Machine-learning estimates, not calculations

InGaZnO4 (IGZO) (P2/m), defect pair of interstitial Fe and a Si substitutional on In (Fe(i)–Si(In)), ordered mixed crystal by ML-estimated HSE06 => E_bind (positive if bound) for Si(In)^+1 + Fe(i)^+2 → (Si(In)–Fe(i))^+3 -0.04 eV
monoclinic zirconia (P21/c), defect pair of a Lu substitutional on Zr and an As substitutional on Zr (LuZr–AsZr) by ML-estimated HSE06 => E_bind (positive if bound) for As(Zr)^-3 + Lu(Zr)^-1 → (As(Zr)–Lu(Zr))^-4 -0.37 eV
zinc-blende ZnTe, C(i) diffusion, q = 0 by estimated r²SCAN => migration barrier 0.63 eV
θ-alumina (C2/m), defect pair of a Ti substitutional on Al and a Si substitutional on O (TiAl–SiO) by ML-predicted HSE06 => E_bind (positive if bound) for neutral pair from neutral constituents 1.24 eV
rutile SnO2 (P42/mnm), interstitial N next to interstitial vanadium (V, which isn't a vacancy) by ML-estimated HSE06 (remark: shallow levels aren't counted) => (+1/0) level relative to the valence band maximum 2.64 eV
diamond-cubic Ge (Fd-3m), Si on Ge's site next to Te on Ge's site by ML-estimated HSE06 => E_bind (positive if bound) for neutral pair from neutral constituents -0.08 eV
cubic yttrium oxide (Ia-3), defect pair of a Se substitutional on O and an Al substitutional on Y (SeO–AlY) by ML-predicted HSE06 => E_bind (positive if bound) for Al(Y)^0 + Se(O)^0 → (Al(Y)–Se(O))^0 1.16 eV
alpha-quartz silica, defect pair of a Hf substitutional on Si and a Ca substitutional on Si (HfSi–CaSi) by ML-HSE06 => E_bind (positive if bound) for neutral pair from neutral constituents 1.28 eV
hexagonal gallium nitride, defect pair of a Ta substitutional on Ga and a S substitutional on N (TaGa–SN) by estimated HSE06 => E_bind (positive if bound) for S(N)^+1 + Ta(Ga)^+1 → (S(N)–Ta(Ga))^+2 -0.5 eV
hexagonal boron nitride, defect pair of a C atom occupying a B lattice site and a Cu atom occupying a B lattice site by estimated HSE06 (remark: shallow levels aren't counted) => (+1/0) level relative to the valence band maximum 0.57 eV
zircon-type hafnium silicate, defect pair of interstitial Mn and interstitial H (Mn(i)–H(i)) by estimated HSE06 => E_bind (positive if bound) for H(i)^+1 + Mn(i)^+3 → (H(i)–Mn(i))^+4 -0.92 eV
baddeleyite-type hafnium oxide, defect pair of a Sn substitutional on Hf and a B substitutional on Hf (SnHf–BHf) by estimated HSE06 (remark: shallow levels aren't counted) => (+1/0) level relative to the valence band maximum 0.72 eV
rutile titanium dioxide, defect pair of interstitial N and a Ga substitutional on Ti (N(i)–Ga(Ti)) by surrogate HSE06 => E_bind (positive if bound) for Ga(Ti)^0 + N(i)^+4 → (Ga(Ti)–N(i))^+4 0.59 eV
rock-salt magnesium oxide, defect pair of interstitial Li and a Ga substitutional on Mg (Li(i)–Ga(Mg)) by ML-estimated HSE06 => E_bind (positive if bound) for Ga(Mg)^-1 + Li(i)^+1 → (Ga(Mg)–Li(i))^0 0.8 eV
SiC (P63mc), N migration by the interstitial mechanism, 4H, charge +1 by ML-estimated r²SCAN => migration barrier 2.36 eV
zinc-blende gallium arsenide (F-43m), defect pair of a F substitutional on As and a Cu substitutional on Ga (FAs–CuGa) by ML-HSE06 => E_bind (positive if bound) for Cu(Ga)^-2 + F(As)^0 → (Cu(Ga)–F(As))^-2 0.82 eV